Estimates from a network trained on simulations for known or invented materials (not simulated directly)

With ML-r²SCAN, we obtain for Be2Ti2AsP3 (C2, monoclinic) a low-frequency dielectric constant of 16.
With ML-r2SCAN+U, with HSE06's ε∞, we obtain for Rb2WF7 (C2/c, monoclinic) a low-frequency dielectric constant of 7.
Calculations on NaYI4 (P2/m, monoclinic) with ML-r2SCAN and HSE06 yield a low-frequency dielectric constant of 7.
Calculations on BiZnTe2 (Pnma, orthorhombic) with ML-r2SCAN+rVV10 yield a low-frequency dielectric constant of 23.
With ML-r2SCAN+rVV10, we obtain for MgZnTe2 (P-4m2, tetragonal) a low-frequency dielectric constant of 9.
With ML-r2SCAN and r2SCAN+rVV10, we obtain for Sr3As2 (Pca2_1, orthorhombic) a low-frequency dielectric constant of 16.
Calculations on Y2FeCuSbS6 (P2_12_12_1, orthorhombic) with ML-r²SCAN yield a low-frequency dielectric constant of 22.
With ML-r2SCAN and r2SCAN+rVV10, we obtain for Ta2Se9 (P-1) a low-frequency dielectric constant of 11.
With ML-r2SCAN, with HSE06's ε∞, we obtain for RbNpF6 (R-3) a low-frequency dielectric constant of 6.0.
With ML-r2SCAN+rVV10, we obtain for K8CaSc6GeS16 (P2/m, monoclinic) a low-frequency dielectric constant of 15.
With ML-r²SCAN, we obtain for B1 BeS a low-frequency dielectric constant of 25.
With ML-r2SCAN+U and HSE06, we obtain for Y6Sc2ZnPb3O16 (Cmce) a low-frequency dielectric constant of 22.
With ML-r2SCAN+U and HSE06, we obtain for Sr3Fe2RhO9 (P-3m1, trigonal) a low-frequency dielectric constant of 45.
Calculations on La2PrYO6 (R3, rhombohedral) with ML-r²SCAN yield a low-frequency dielectric constant of 20.
Calculations on KSrPSe4 (P2_1/m, monoclinic) with ML-r2SCAN and r2SCAN+rVV10 yield a low-frequency dielectric constant of 9.
Calculations on Mg2TaN3 (P-42_1m, tetragonal) with ML-r²SCAN yield a low-frequency dielectric constant of 10.
With ML-r²SCAN, we obtain for LaMoN3 (P21/m) a low-frequency dielectric constant of 26.
Calculations on Sr2GaTaO6 (I4/m) with ML-r²SCAN yield a low-frequency dielectric constant of 26.
Calculations on Mg2(PO4)Cl (Pbcm, orthorhombic) with ML-r²SCAN yield a low-frequency dielectric constant of 7.
With ML-r2SCAN+rVV10, we obtain for LaDyIn2O6 (Pmn2_1, orthorhombic) a low-frequency dielectric constant of 22.
With ML-r²SCAN, we obtain for CsTh2Al3Ga3I17 (P-1, triclinic) a low-frequency dielectric constant of 10.
Calculations on BaBiAlO4 (P2_1/m, monoclinic) with ML-r²SCAN yield a low-frequency dielectric constant of 13.
With ML-r²SCAN, we obtain for CuCrP2S6 (P2_1/c, monoclinic) a low-frequency dielectric constant of 10.
With ML-r2SCAN+U and HSE06, we obtain for Sm2CoMnO6 (P21/c) a low-frequency dielectric constant of 18.